Surrogate-model predictions

| Crystal | Space group | System | Method | Migration barrier [eV] |
|---|---|---|---|---|
| HfO2 | P21/c | silicon hopping via vacancies, monoclinic, on O's site, paired with a vacancy of O, charge -2 | estimated r2SCAN | 3.39 |